Surrogate-model predictions (not simulated directly):

[ML-r2SCAN+rVV10] monoclinic Rh1 Sb1 Sr1 (P2_1/c), (100) facet: work function = 2.90 eV
[ML-r²SCAN] cubic Rh1 Ru1 Si1 Zn1 (F-43m), (110) facet: work function = 4.82 eV
[ML-r²SCAN] monoclinic Pd2 Sb1 Sn1 Sr1 (P2_1/m), (11-2) facet: work function = 3.90 eV
[ML-r²SCAN] monoclinic Al2 Ir2 Mn1 Rh1 Sc16 (C2/m), (20-3) facet: work function = 3.23 eV